Estimates, from a fitted model

Each compound, then its ML-estimated lowest direct gap [electron-volts]
Y$_2$Pb$_2$O$_7$: 2.71
Ge0.38Sn0.62S: 1.37
PrAgSnP$_2$: 0.99
Fe$_{0.32}$Ga$_{1.68}$O$_3$: 3.74
SrSmCuSe$_3$ (Cmcm): 2.21
PbCl: 2.21
CsCrTe$_2$: 1.05
SbS: 1.16
Cd$_6$H$_4$S$_4$NCl$_5$: 3.82
Ga$_2$NdS$_4$: 3.16
ErZnCuSe3: 2.04
AsH$_{12}$C$_4$Br: 5.64
TbMn0.97Fe0.03O3: 1.67
AuAl$_3$P$_3$: 1.52
Ho$_2$CuEu$_4$O$_{10}$: 2.17
RbAlS$_2$: 4.75